Rough figures, taken from calculations and perturbed at random

| formula | symmetry | system | theory | remark | result |
|---|---|---|---|---|---|
| w-AlN | - | nearest-neighbour configuration of the Li-on-Al substitution and the H_i defect | approximate HSE06 | - | position of the -1/-3 level above the VBM 4.52 eV |
| 4H-SiC | - | Ti on Si's site | approximate HSE06 | - | 0/-1 ionization level above the VBM 3.12 eV |
| polar orthorhombic HfO2 | - | Ta substituting for Hf in the first coordination shell of the N-on-O substitution | approximate HSE06 | - | energy of the +1/0 transition above the valence band top 0.93 eV |
| bixbyite Y2O3 | - | nearest-neighbour pair of a single Ca atom replacing Y and the H_i defect | approximate HSE06 | - | 0/-2 level relative to the VBM 4.26 eV |
| zinc-blende ZnS | F-43m | substitutional Ag on the Zn sublattice next to a Cl_S substitution | approximate HSE06 | - | location of ε(+1/0) above the valence band edge -0.26 eV |
| Si2N2O | Cmc21 | oxygen vacancy paired with the oxygen vacancy | approximate HSE06 | - | -1/-2 charge-state transition energy above the VBM 6.09 eV |
| β-Si3N4 | - | O on N's site next to O on N's site | approximate HSE06 | - | thermodynamic charge transition level (+2/0) from the valence band 3.33 eV |
| diamond (C) | - | nearest-neighbor pair of a P_C substitution and As at a C site | approximate HSE06 | As_C–P_C(-1) has rearranged away from the named sites; the host may rearrange around As_C–P_C(-1); As_C–P_C(-2) has rearranged away from the named sites; the host may rearrange around As_C–P_C(-2) | -1/-2 level, VBM-referenced 5.2 eV |
| α-quartz SiO2 | - | first-neighbour pair formed by Ge at a site normally held by Si and F at an interstitial site | approximate HSE06 | Ge_Si–F_i can rearrange into a lower defect | energy of the 0/-1 transition above the valence band top 1.66 eV |
| B4 ZnO | - | Sn at a site normally held by Zn and a vacancy on the Zn sublattice on neighbouring sites | approximate HSE06 | - | transition level for +1/0 relative to the VBM 0.21 eV |
| monoclinic ZrO2 | - | Mg_Zr-Ti_Zr complex | approximate HSE06 | the host may rearrange around Mg_Zr–Ti_Zr(+1) | +1/0 charge-state transition energy above the VBM 0.25 eV |
| c-Si | - | S substituting for Si and C on the Si sublattice on neighbouring sites | approximate HSE06 | - | energy of the +1/0 transition above the valence band top -0.01 eV |